Machine-learning estimates, not calculations

We ran surrogate r²SCAN+rVV10 on Fd-3m NdPt2(110) covered by P6/mmm MgB2(10-11) and found that its work per unit area to separate the interface into two free surfaces is 2.9 J/m2. When I4/m Ti5Se4(110) covered by Pm-3m LaPb3(100) is calculated with surrogate r²SCAN+rVV10, the work per unit area to separate the interface into two free surfaces is 1.04 J/m2.